| Compound | Space group | Functional | Plasma frequency [eV] |
|---|---|---|---|
| Mg3O4Ga2 | C2/m, No. 12 | ML-DFT-r2SCAN | 3.28 |
| Ir3MgCa3 | Cmcm, No. 63 | ML-DFT-r2SCAN | 2.88 |
| Mn6VSc | P4/mmm, No. 123 | ML-DFT-r2SCAN | 3.38 |
| Mg5Y9Ca4Sr11 | P2/c, No. 13 | ML-DFT-r2SCAN | 1.27 |